Task: estimate the ML-r2SCAN result for Mg4As3In8 in P-4m2.
Answer: interband ε2 (1.25 eV) 40

Q: What does ML-r2SCAN give for Sc2Mn6Ga3Sn in P-3m1?
A: The interband ε2 (1.25 eV) is 28.

Task: estimate the ML-r2SCAN result for Y4CuGa12 in Im-3m.
Answer: interband ε2 (1.25 eV) 47

Q: What does ML-r2SCAN give for Sc6CuIn5 in Cmmm?
A: The interband ε2 (1.25 eV) is 25.

Task: estimate the ML-r2SCAN result for LaAu2AlGa in P4/nmm.
Answer: interband ε2 (1.25 eV) 21

Q: What does ML-r2SCAN give for CaMg2Ga8 in C2/m?
A: The interband ε2 (1.25 eV) is 50.

Q: What does ML-r2SCAN give for PtInFe4 in P2_1/m?
A: The interband ε2 (1.25 eV) is 25.

Q: What does ML-r2SCAN give for Ho3Pd4Sn2P2 in P-3m1?
A: The interband ε2 (1.25 eV) is 18.